Surrogate-model predictions

When Mo2N(101) with a Ca(001) overlayer is calculated with ML-predicted r²SCAN+rVV10 (remark: this method has passed no lab check, and failed one on pairs that react), the work of separation is 2.61 J/m².

We ran ML-predicted r²SCAN+rVV10 on I4/mmm In(101) on Pm-3m ZrIr3(100) and found that its work of separation is 3.74 J/m².

When MnIr(112) on Ni3P(110) is calculated with ML-predicted r²SCAN+rVV10, the work of separation is 3.45 J/m².

When Pnma HfSi(001) on Pnma PtSi(011) is calculated with ML-predicted r²SCAN+rVV10, the work of separation is 2.33 J/m².

When YNi2(100) on cubic TaN(100) is calculated with ML-predicted r²SCAN+rVV10, the work of separation is 2.4 J/m².

When NbB2(11-20) on KAgO(110) is calculated with ML-predicted r²SCAN+rVV10 (remark: this method failed a lab check: work of separation), the work of separation is 1.81 J/m².

We ran ML-predicted r²SCAN+rVV10 on TaB(010) on ZrSi2(010) and found that its work of separation is 4.83 J/m².

When Bi2MoO6(100) on BaI2(001) is calculated with ML-predicted r²SCAN+rVV10, the work of separation is 0.7 J/m².

When Ta(111) on AlGaAs2(001) [zincblende (100)] is calculated with ML-predicted r²SCAN+rVV10 (remark: this method failed a lab check: work of separation), the work of separation is 3.41 J/m².

When Fm-3m Rh(110) on Fm-3m SrF2(110) is calculated with ML-predicted r²SCAN+rVV10 (remark: this method failed a lab check: work of separation), the work of separation is 0.72 J/m².

When R-3m B13C2(01-12) on P6/mmm BaAg5(11-21) is calculated with ML-predicted r²SCAN+rVV10, the work of separation is 2.75 J/m².

When Cu2SnTe3(010) on MgRh2O4(110) is calculated with ML-predicted r²SCAN+rVV10 (remark: this method failed a lab check: work of separation), the work of separation is 1.64 J/m².

When B-ended MgB2(10−14) with a CuAu(101) overlayer is calculated with ML-predicted r²SCAN+rVV10 (remark: this method has passed no lab check, and failed one on pairs that react), the work of separation is 2.15 J/m².

We ran ML-predicted r²SCAN+rVV10 on Pd(100) on InGaO3(0001) (remark: this method failed a lab check: work of separation) and found that its work of separation is 1.31 J/m².

We ran ML-predicted r²SCAN+rVV10 on RbIO3(11-20) on ScNiSb(110) and found that its work of separation is 2.71 J/m².

When Fm-3m HfN(100) on P63/mmc RhTe(10-11) is calculated with ML-predicted r²SCAN+rVV10, the work of separation is 2.52 J/m².